Predictions of a model fitted to DFT for real and hypothetical materials (not first-principles results)

| Formula | Functional | Remark | Average atomic coordination |
|---|---|---|---|
| Si–C–N–H glass (49 at.% Si, 5 at.% C, 26 at.% N and 20 at.% H, density 2.417 g/cm³) | ML-r²SCAN+rVV10 | a learned potential made the glass; the potential biases the coordination | 3.6 |
| As$_{15}$Ge$_{18}$S$_{50}$Se$_{17}$ glass | ML-r²SCAN+rVV10 | a learned potential made the glass | 2.5 |
| In$_{10}$Sb$_{26}$Se$_{64}$ glass | ML-r²SCAN+rVV10 | a learned potential made the glass | 2.8 |
| glassy Hf$_{13}$Ni$_{81}$Zr$_6$ | ML-DFT-r2SCAN | a learned potential made the glass | 12.1 |
| glassy Hf$_7$Ni$_{87}$Si$_6$ | ML-DFT-r2SCAN | a learned potential made the glass | 12.2 |
| As$_{13}$Hf$_{73}$Se$_{14}$ glass | ML-r²SCAN+rVV10 | a learned potential made the glass | 10.8 |
| H$_{45}$Nb$_{55}$ glass (density 2.066 g/cm³) | ML-r²SCAN+rVV10 | a learned potential made the glass; the potential biases the coordination | 7.7 |
| glassy B$_{19}$Co$_{55}$Fe$_6$P$_{20}$ | ML-DFT-r2SCAN | a learned potential made the glass | 11.0 |
| As$_{21}$Ge$_{19}$Se$_{48}$Te$_{12}$ glass | ML-r²SCAN+rVV10 | a learned potential made the glass | 2.6 |
| amorphous In33Se67 | ML-r²SCAN+rVV10 | a learned potential made the glass | 3.5 |
| Ge$_{33}$Sb$_{16}$Te$_{51}$ glass | ML-r²SCAN+rVV10 | a learned potential made the glass | 2.9 |
| amorphous Ge24As41Te27Se8 | ML-r²SCAN+rVV10 | a learned potential made the glass | 2.9 |
| amorphous Ga34As11Sb3Se52 | ML-r²SCAN+rVV10 | a learned potential made the glass | 3.2 |
| B–C–N–H glass (20 at.% B, 54 at.% C, 6 at.% N and 20 at.% H, density 2.111 g/cm³) | ML-r²SCAN+rVV10 | a learned potential made the glass; the potential biases the coordination | 3.3 |
| Hf$_{39}$Se$_{23}$Te$_{38}$ glass | ML-r²SCAN+rVV10 | a learned potential made the glass | 5.7 |
| Ga$_{14}$In$_7$Te$_{79}$ glass | ML-r²SCAN+rVV10 | a learned potential made the glass | 2.8 |